At the ML-RPBE level, the Tb2Fe2Co15(10-11) surface (space group R-3m) shows a RPBE-calculated adsorption energy E_ads for CH3 of 0.41 eV.

At the ML-r2SCAN on a learned potential's paths level, migration of the Zn vacancy in ZnAs2 (zinc diarsenide) (space group P2_1/c) (path: the easiest) shows an activation energy for migration of 1.28 eV.

At the ML-r²SCAN level, BaGaH5 (space group Pnma) shows an ε_inf of 3.69.

At the ML-r²SCAN level, Ta2Rh2C3 (space group C2/m) (remark: without LO-TO splitting) shows a highest optical phonon frequency at Γ of 794 1/cm.

At the ML-r2SCAN+rVV10 level, LiY3O4F2 (space group P-3m1) shows a heat of formation of -3.75 eV per atom.

According to ML-r2SCAN with HSE06's shift, amorphous Te0.44S0.29Se0.14As0.13 (remark: a learned potential made the glass; this method failed a lab check) has an estimated Eg (Tauc) of 0.83 eV.

At the ML-r2SCAN+rVV10 with HSE06 band edges level, NaInS2 (10-14) (R-3m) covered by Ga2AsP (001) (P-4m2) [zincblende (100)] shows a valence-band edge of Ga2AsP above that of NaInS2 of 1.96 eV.

At the ML-r²SCAN level, the Re2La(211) surface (space group Fd-3m) shows a work function Φ of 3.08 eV.